Surrogate-model predictions for known or invented materials.

strontium magnesium fluoride (Sr2MgF8) (space group C2/m, no. 12) by ML-r²SCAN shifted to the HSE06 gap => birefringence Δn at long wavelengths 0.6
Pt4Pr4Rb3CsO16 (space group P21212, no. 18) by ML-r²SCAN shifted to the HSE06 gap with spin–orbit coupling => birefringence Δn at long wavelengths 0.10
Pb7RaI9N21 (space group R-3m, no. 166) by ML-r²SCAN shifted to the HSE06 gap => birefringence Δn at long wavelengths 0.12
RbAsP2S7 (space group C2, no. 5) by ML-r²SCAN+rVV10 shifted to the HSE06 gap => birefringence Δn at long wavelengths 0.25
Sr3Y2O5Cl2 (space group I4/mmm) by ML-r²SCAN shifted to the HSE06 gap => birefringence Δn at long wavelengths 0.010
V6InPdO16 (space group C2) by ML-r²SCAN+U shifted to the HSE06 gap => birefringence Δn at long wavelengths 0.18
K2CsSeBr (space group Cmcm, no. 63) by ML-r²SCAN+rVV10 shifted to the HSE06 gap => birefringence Δn at long wavelengths 0.03
C15H19ClN2OS (space group P-1, no. 2) by ML-r²SCAN+rVV10 shifted to the HSE06 gap => birefringence Δn at long wavelengths 0.26
LaCrO3 (space group Cmc21) by ML-r²SCAN shifted to the HSE06 gap => birefringence Δn at long wavelengths 0.06
barium gold oxide (BaAu2O4) (space group I41/amd, no. 141) by ML-r²SCAN shifted to the HSE06 gap => birefringence Δn at long wavelengths 0.4
Na3Br5O6 (space group Cmc21, no. 36) by ML-r²SCAN shifted to the HSE06 gap => birefringence Δn at long wavelengths 0.4
thallium iron titanium sulfide (Tl2FeTiS4) (space group P21, no. 4) by ML-r²SCAN+rVV10 shifted to the HSE06 gap => birefringence Δn at long wavelengths 0.17
magnesium scandium tantalum nitride (Mg2ScTaN4) (space group P2/m, no. 10) by ML-r²SCAN shifted to the HSE06 gap => birefringence Δn at long wavelengths 0.3
EuRb3Sb2O6 (space group P-3m1, no. 164) by ML-r²SCAN shifted to the HSE06 gap => birefringence Δn at long wavelengths 0.08
AgYBaTe2Se (space group Cmcm, no. 63) by ML-r²SCAN+rVV10 shifted to the HSE06 gap => birefringence Δn at long wavelengths 0.06
barium strontium oxide (BaSrO4) (space group Immm, no. 71) by ML-r²SCAN shifted to the HSE06 gap => birefringence Δn at long wavelengths 0.13
cesium cadmium phosphide (CsCdP) (space group P4/nmm, no. 129) by ML-r²SCAN+rVV10 shifted to the HSE06 gap => birefringence Δn at long wavelengths 0.19
Mo2(AsO4)Cl (space group P21/m) by ML-r²SCAN+U shifted to the HSE06 gap => birefringence Δn at long wavelengths 0.13
calcium gallium tin oxide (Ca2Ga2Sn2O9) (space group Pbcn, no. 60) by ML-r²SCAN shifted to the HSE06 gap => birefringence Δn at long wavelengths 0.024
MnAl2In3Te4Se2 (space group P-1) by ML-r²SCAN+rVV10 shifted to the HSE06 gap => birefringence Δn at long wavelengths 0.21
Ca3Se2S (space group Immm) by ML-r²SCAN+rVV10 shifted to the HSE06 gap => birefringence Δn at long wavelengths 0.0013
K2GeBr6 (space group P4/mnc, no. 128) by ML-r²SCAN+rVV10 shifted to the HSE06 gap => birefringence Δn at long wavelengths 0.014
SrTeO2 (space group P1, no. 1) by ML-r²SCAN+rVV10 shifted to the HSE06 gap => birefringence Δn at long wavelengths 0.4
LiMgPaS4 (space group Cc) by ML-r²SCAN shifted to the HSE06 gap => birefringence Δn at long wavelengths 0.12